These calculated values have been blurred a little, so none is exact.

What does approximate HSE06 give for the metastable transition level below conduction band (+5/+4) of a S-for-O substitution next to Li in an interstitial position (S<sub>O</sub>–Li<sub>i</sub>) in monoclinic HfO<sub>2</sub> (remark: S_O–Li_i(+5) may not be converged; a level of S_O–Li_i may be missing)? 3.58 eV.
In approximate HSE06, the segregation energy (from the interior of GaAs) associated with oxygen substituted for arsenic at the interface of In<sub>0.25</sub>Ga<sub>0.75</sub>As grown on GaAs(001) (sheet concentration of 1.56×10¹⁴ atoms/cm²) is about -0.29 eV.
Approximate HSE06 transition level below conduction band (+1/0) for a La-for-Hf substitution next to a Ta-for-Hf substitution (LaHf–TaHf) in ZrHfO<sub>4</sub> (Pc, ordered alloy phase): 5.33 eV.
The approximate r²SCAN+rVV10 functional places the work of separation for B3 BeTe(110)/orthorhombic PrScO<sub>3</sub>(100) at about 1.9 J/m².
According to approximate r²SCAN+rVV10, the work of separation for the interface between Mo(110) and B-terminated TiB<sub>2</sub>(0001) (aluminium diboride structure) equals 5.89 J/m².
Entry for Pd in Ag at 450 K: approximate r2SCAN free energy of segregation to grain boundaries = about 0.0 eV.
Our approximate HSE06 estimate of the segregation energy (from the interior of In0.5Al0.5P) for Sc substituting for Al, Ga or In at the In<sub>0.5</sub>Al<sub>0.5</sub>P/In<sub>0.5</sub>Ga<sub>0.5</sub>P(001) interface (sheet concentration of 1.55×10¹⁴ atoms/cm²) is 0.0 eV.
Approximate r2SCAN puts the valence band offset (GaAs less Ge) for the heterojunction formed by GaAs on (001)-oriented Ge at about -0.96 eV.
Result for cubic Ba<sub>2</sub>MgWO<sub>6</sub>(111) contacted by monoclinic MoO<sub>2</sub>(100) (remark: this method failed a lab check: a barrier's change between two metals on one substrate), approximate r²SCAN+rVV10 with HSE06 band edges level, electron barrier: 2.28 eV.
